Surrogate-model predictions for possibly hypothetical materials (not first-principles results).

Q: What does ML-r2SCAN meta-GGA give for NaGdGeO4 in Pnma (at 300 K)?
A: The κ_lat without phonon-isotope scattering is 4 W/(m K).